Estimates for ideal, clean interfaces

P-421c Pd4S(001) on Pm-3m TbZn(110); ML-r2SCAN+rVV10; work of separation 3.78 J/m²
rhombohedral KLaTe2(01-12)/orthorhombic Mg2SiO4(100) stack; ML-r2SCAN+rVV10; work of separation 0.4 J/m²
cubic Ta3Al2C(100)/tetragonal Ba2HfS4(001) stack; ML-r2SCAN+rVV10 (remark: this method failed a lab check: work of separation); work of separation 1.7 J/m²
C15 MgCu2(111)/face-centered cubic Ni(100) stack; ML-r2SCAN+rVV10; work of separation 3.68 J/m²
tetragonal NbPd3(001)/cubic PbS(100) stack; ML-r2SCAN+rVV10 (remark: this method failed a lab check: work of separation); work of separation 2.04 J/m²
α-Ta(110)/hexagonal Si3N4(11-20) stack; ML-r2SCAN+rVV10 (remark: this method failed a lab check: work of separation); work of separation 3.52 J/m²
Fm-3m PtIn2(111) on Pnma TlF3(101); ML-r2SCAN+rVV10 (remark: this method failed a lab check: work of separation); work of separation 2.64 J/m²
A15 Nb3Au(110)/M-LiTa3O8(110) stack; ML-r2SCAN+rVV10 (remark: this method failed a lab check: work of separation); work of separation 2.41 J/m²
Ca(001) on HfSiO4(101) (zircon structure); ML-r2SCAN+rVV10 (remark: this method failed a lab check: a work of adhesion's change between two substrates); work of separation 1.62 J/m²
hexagonal Zr5Al3C(0001)/cubic TiRu(111) stack; ML-r2SCAN+rVV10; work of separation 4.38 J/m²
cubic PrB6(111)/hexagonal Ti(10-11) stack; ML-r2SCAN+rVV10; work of separation 3.77 J/m²
perovskite SrBiO3(011)/orthorhombic AlGaN2(010) [wurtzite (10-10)] stack; ML-r2SCAN+rVV10; work of separation 1.67 J/m²